Estimated by a model fitted to DFT

Q: What does ML-predicted DFT-HSE06 give for a pair made of As incorporated on the In sublattice and an O self-interstitial (As_In–O_i) in bixbyite In2O3 in Ia-3?
A: The complex binding energy for As_In⁺² + O_i⁰ ⇌ (As_In-O_i)⁺² (> 0 is attractive) is 0.59 eV.

Q: What does ML-estimated DFT-HSE06 give for a pair made of a substitutional Sc dopant and the C interstitial (Sc_Si–C_i) in diamond cubic Si (remark: shallow levels aren't counted)?
A: The (+1/0) CTL above the VBM is 0.26 eV.

Task: estimate the ML-DFT-HSE06 result for Nb on Al's site next to S on N's site in wurtzite AlN in P63mc.
Answer: complex binding energy for neutral defects (> 0 is attractive) 1.24 eV

Task: estimate the ML-estimated DFT-HSE06 result for Ta on B's site next to interstitial vanadium (V, which isn't a vacancy) in h-BN in P63/mmc.
Answer: complex binding energy for neutral defects (> 0 is attractive) 3.07 eV